Surrogate-model predictions

Compound & Method & Remark & W$_{sep}$ [J m-2] \\
\hline
platinum(001)/lithium metasilicate-type lithium metasilicate (100) stack & surrogate r2SCAN+rVV10 & this method failed a lab check: a work of adhesion's change between two substrates & 0.6 \\
yttrium(0001)/Zr-terminated 211 MAX-type zirconium tin carbide (0001) stack & surrogate r2SCAN+rVV10 & this method has passed no lab check, and failed one on pairs that react & 2.7 \\
P4/mmm TaRu(101) with a Pm$\bar{3}$m HoTl(111) overlayer & surrogate r2SCAN+rVV10 & - & 3 \\
Im$\bar{3}$m sodium(110) with an I4/mcm titanium diantimonide (110) overlayer & surrogate r2SCAN+rVV10 & - & 1.2 \\